Estimated by a model fitted to DFT

Within ML-estimated r²SCAN+rVV10, Co(0001) on NbB(111) (CrB structure) (remark: this method has passed no lab check, and failed one on pairs that react) is found to have a work of separation W_sep of 4.48 J m⁻². P6/mmm LaZn5(11-21) on R-3m RbErO2(0001) was studied in ML-estimated r²SCAN+rVV10 (remark: this method failed a lab check: work of separation), where its work of separation W_sep equals 0.35 J m⁻². Within ML-estimated r²SCAN+rVV10, Ce(001) on B-ended MgB2(0001) (aluminium diboride structure) (remark: this method has passed no lab check, and failed one on pairs that react) is found to have a work of separation W_sep of 5.12 J m⁻². Mo2GaC(0001) [P63/mmc] deposited on Ir(110) [Fm-3m] was studied in ML-estimated r²SCAN+rVV10, where its work of separation W_sep equals 6.14 J m⁻². Within ML-estimated r²SCAN+rVV10, Sr4As2O(101) [I4/mmm] deposited on SrGeTeO6(0001) [P312] is found to have a work of separation W_sep of 1.43 J m⁻². Within ML-estimated r²SCAN+rVV10, a film of W(110) on NiSi2(110) (fluorite structure) (remark: this method has passed no lab check, and failed one on pairs that react) is found to have a work of separation W_sep of 4.43 J m⁻². a film of Ba(110) on WB(112) (α-MoB structure) was studied in ML-estimated r²SCAN+rVV10 (remark: this method has passed no lab check, and failed one on pairs that react), where its work of separation W_sep equals 2.09 J m⁻². Within ML-estimated r²SCAN+rVV10, CuZn(110) on Zr-ended SrZrO3(010) (orthorhombic perovskite structure) (remark: this method failed a lab check: a work of adhesion's change between two substrates) is found to have a work of separation W_sep of 1.04 J m⁻². Within ML-estimated r²SCAN+rVV10, ZrGe(001) [Pnma] deposited on SiSe2(010) [Ibam] (remark: this method failed a lab check: work of separation) is found to have a work of separation W_sep of 0.52 J m⁻². Ni3S2(10-11) [R32] deposited on LiAlGe(110) [F-43m] was studied in ML-estimated r²SCAN+rVV10 (remark: this method failed a lab check: work of separation), where its work of separation W_sep equals 1.3 J m⁻². PtSi(100) [Pnma] deposited on TaSe3(10-1) [P21/m] was studied in ML-estimated r²SCAN+rVV10, where its work of separation W_sep equals 0.82 J m⁻². Within ML-estimated r²SCAN+rVV10, ScGe(111) [Cmcm] deposited on Ru(10-10) [P63/mmc] is found to have a work of separation W_sep of 3.8 J m⁻². Within ML-estimated r²SCAN+rVV10, Co(10-10) [P63/mmc] deposited on HfO2(10-1) [P21/c] (remark: this method failed a lab check: work of separation) is found to have a work of separation W_sep of 1.72 J m⁻². TiB(210) [Pnma] deposited on TaO2(110) [P42/mnm] was studied in ML-estimated r²SCAN+rVV10, where its work of separation W_sep equals 2.34 J m⁻². Within ML-estimated r²SCAN+rVV10, TiN(100) [Fm-3m] deposited on NbAs(001) [I41md] is found to have a work of separation W_sep of 2.86 J m⁻². a film of Fe(110) on KCl(001) (rock salt structure) was studied in ML-estimated r²SCAN+rVV10 (remark: this method failed a lab check: a work of adhesion's change between two substrates), where its work of separation W_sep equals 0.44 J m⁻².